crystal  space group  case  theory  remark  result
palladium  -  Zr as a dilute alloying solute  ML-DFT-r2SCAN  -  heat of solution with respect to the pure elemental solute -3.67 eV
a-Sn0.63Si0.25Ga0.12O1.94  -  -  ML-r2SCAN+rVV10  a learned potential made the glass  Young's modulus 103 GPa
HgTa2O6  Pnma  -  ML-DFT-r2SCAN  -  direction-averaged coefficient of linear thermal expansion (CLTE) at room temperature 6.9 ×10⁻⁶ K⁻¹
Sc5CrO10  P-1  T = 300 K  ML-DFT-r2SCAN  -  κL (isotopically pure) 4.2 W/m-K